# Predictions of a model fitted to DFT for real and hypothetical materials

According to ML-r2SCAN+rVV10 with HSE06 band edges, R3̄m CuGaO₂(011̄2) contacted by Pm3̄n Nb₃Sn(110) (remark: this method failed a lab check) has an electron barrier of 0.79 eV.
According to ML-r2SCAN+rVV10 with HSE06 band edges, P3̄m1 SrMg₂As₂(101̄1) contacted by Pmmn Cu₃Sn(001) (remark: this method failed a lab check) has an electron barrier of 1.07 eV.
At the ML-r2SCAN+rVV10 with HSE06 band edges level, P63/mmc Ti2AlC(0001) on P-3m1 BaMg2As2(0001) (remark: this method failed a lab check) shows an electron barrier of 0.05 eV.
At the ML-r2SCAN+rVV10 with HSE06 band edges level, I41md NbAs(001) on P4mm PbTiO3(100) (remark: this method failed a lab check) shows an electron barrier of 0.31 eV.
At the ML-r2SCAN+rVV10 with HSE06 band edges level, I4/mmm Sr₃Ti₂O₇(001) contacted by I4/mmm MoSi₂(101) (remark: this method failed a lab check) shows an electron barrier of 0.27 eV.
At the ML-r2SCAN+rVV10 with HSE06 band edges level, Fm-3m Ir(100) on I-42d MgSiAs2(001) (remark: this method failed a lab check) shows an electron barrier of 1.12 eV.
At the ML-r2SCAN+rVV10 with HSE06 band edges level, Pm-3m RuAl(110) on Fd-3m Gd2Ti2O7(110) (remark: this method failed a lab check; 4f levels left out) shows an electron barrier of 0.95 eV.
According to ML-r2SCAN+rVV10 with HSE06 band edges, Fm3̄m BaTe(100) contacted by Fm3̄m Au(100) (remark: this method failed a lab check) has an electron barrier of 0.72 eV.